interface between ZrMo<sub>2</sub> and AlGaN<sub>2</sub>(10-10) by ML-r2SCAN meta-GGA => interfacial energy 0.5 J/m^2
interface between ZrNi<sub>3</sub> and InAlAs<sub>2</sub>(110) by ML-r2SCAN meta-GGA => interfacial energy 0.8 J/m^2
interface between ErSi and ZnO(10-10) by ML-r2SCAN meta-GGA => interfacial energy -2.8 J/m^2
BaSi6 on Si(001), with segregated Y by ML-r2SCAN meta-GGA => interfacial energy -0.1 J/m^2
Ag3Sn on Ge(110) by ML-r2SCAN meta-GGA => interfacial energy 0.7 J/m^2
interface between Ru<sub>2</sub>Si and SiGe(001) by ML-r2SCAN meta-GGA => interfacial energy 0.2 J/m^2
interface between ScIr and ZnTe(110) by ML-r2SCAN meta-GGA => interfacial energy 0.5 J/m^2
interface between Cd and AlGaN<sub>2</sub>(000-1) by ML-r2SCAN meta-GGA => interfacial energy 1.7 J/m^2
interface between PtIn<sub>2</sub> and diamond(111) by ML-r2SCAN meta-GGA => interfacial energy 4.2 J/m^2
interface between ScIn<sub>3</sub> and Ge(111) by ML-r2SCAN meta-GGA => interfacial energy 0.4 J/m^2
interface between Pt<sub>2</sub>Ge and InAlP<sub>2</sub>(110) by ML-r2SCAN meta-GGA => interfacial energy 0.2 J/m^2
interface between VRh<sub>3</sub> and CdSe(0001) by ML-r2SCAN meta-GGA => interfacial energy 1.0 J/m^2
interface between Hf<sub>2</sub>Ga and CdSe(10-10) by ML-r2SCAN meta-GGA => interfacial energy -0.1 J/m^2
interface between BaSi<sub>6</sub> and InGaAs<sub>2</sub>(001) by ML-r2SCAN meta-GGA => interfacial energy -0.7 J/m^2
interface between ScP and InP(110) by ML-r2SCAN meta-GGA => interfacial energy 0.7 J/m^2
interface between YAg and ZnO(10-10) by ML-r2SCAN meta-GGA => interfacial energy -4.5 J/m^2
interface between HfZn<sub>2</sub> and AlGaAs<sub>2</sub>(110) by ML-r2SCAN meta-GGA => interfacial energy 0.6 J/m^2
Rh2Sb on β-Ga2O3(001) by ML-r2SCAN meta-GGA => interfacial energy 1.6 J/m^2
interface between HfNi<sub>2</sub>Ga and Si(001), with Ge segregation by ML-r2SCAN meta-GGA => interfacial energy 0.5 J/m^2
interface between NbIr<sub>3</sub> and 3C-SiC(110) by ML-r2SCAN meta-GGA => interfacial energy 2.3 J/m^2
interface between Pd<sub>5</sub>B<sub>2</sub> and InAlP<sub>2</sub>(001) by ML-r2SCAN meta-GGA => interfacial energy 0.5 J/m^2
interface between NbSi<sub>2</sub> and c-BN(110) by ML-r2SCAN meta-GGA => interfacial energy 4.0 J/m^2
interface between HfPt<sub>3</sub> and 3C-SiC(110) by ML-r2SCAN meta-GGA => interfacial energy 1.9 J/m^2
interface between Sn<sub>4</sub>As<sub>3</sub> and GaAs(001) by ML-r2SCAN meta-GGA => interfacial energy 0.6 J/m^2
interface between NbO and BAs(110) by ML-r2SCAN meta-GGA => interfacial energy -0.3 J/m^2
interface between TaB and Si(111), with Sc segregation by ML-r2SCAN meta-GGA => interfacial energy 1.3 J/m^2
interface between RhO<sub>2</sub> and AlN(10-10) by ML-r2SCAN meta-GGA => interfacial energy -2.4 J/m^2
interface between LaB<sub>6</sub> and InGaAs<sub>2</sub>(110) by ML-r2SCAN meta-GGA => interfacial energy 1.2 J/m^2
CuZn on 6H-SiC(0001) by ML-r2SCAN meta-GGA => interfacial energy 1.9 J/m^2
interface between YPt<sub>2</sub> and ZnS(110) by ML-r2SCAN meta-GGA => interfacial energy 0.1 J/m^2
interface between Ta<sub>3</sub>Sn and Ga<sub>2</sub>AsP(001) by ML-r2SCAN meta-GGA => interfacial energy 0.6 J/m^2
interface between V<sub>3</sub>Ir and Si(111), with Zn segregation by ML-r2SCAN meta-GGA => interfacial energy 0.7 J/m^2